Surrogate-model predictions

With ML-estimated r2SCAN+rVV10, we obtain for Sc(0001) on B-ended ScB2(11−21) (aluminium diboride structure) (remark: this method has passed no lab check, and failed one on pairs that react) an interface separation energy of 4.67 J/m².